compound; space group; method; plasma frequency [eV]
ScRuIn2; Cmcm; ML-r²SCAN; 3.82
Y2CoGa8; P4/mmm; ML-r²SCAN; 4.93
Zn3Mg2Pd2As4; Pm; ML-r²SCAN; 3.27
Li12Ag6In; R-3; ML-r²SCAN; 4.41